Output of a DFT surrogate for known or invented materials.

At the ML-r2SCAN level, Cu7GeSe2 [Immm] shows a bulk modulus of 84 GPa.

At the ML-r2SCANh level, ZnRh2SnO6 [P-3m1] shows a static k value of 11.9.

According to ML-HSE06, CsMnAs4O12 [C2/m] has a predicted band gap Eg of 3.16 eV.

According to ML-HSE06+SOC, the interface of AlSb with In0.0625Al0.875Ga0.0625As, coherently strained to (001)-oriented In0.3125Ga0.6875Sb (remark: this method failed a lab check) has a conduction band discontinuity ΔEc (positive if higher in In0.0625Al0.875Ga0.0625As) of -0.70 eV.

At the ML-r2SCAN on a learned potential's paths level, v_Pb migration in orthorhombic lead zirconate (ion charge: 2, path: the easiest) shows a diffusion energy barrier of 2.89 eV.

According to ML-r2SCAN+rVV10 with HSE06 band edges, an orthorhombic LiC (101)/TiO2 (100) (P42/mnm) stack has a valence band discontinuity ΔEv (positive if higher in LiC) of 0.90 eV.

According to ML-RPBE, the (12-32) surface of La6ThSi4O3 [R3] has a ΔE_ads(CH3) at the RPBE level of 0.29 eV.

According to ML-r2SCAN+rVV10 with HSE06 band edges, a trigonal La2O2Se (0001)/orthorhombic Sr2PdO3 (001) stack has a valence band discontinuity ΔEv (positive if higher in La2O2Se) of 0.37 eV.